# Neural-network predictions

| Compound | Functional | Schottky barrier Φn [eV] |
|---|---|---|
| SrMoO4(001) (scheelite type) with a V(110) overlayer | ML-r²SCAN+rVV10 with HSE06 band edges | 0.68 |
| Cu(111) on KMgF3(110) (cubic perovskite structure) | ML-r²SCAN+rVV10 with HSE06 band edges | 3.55 |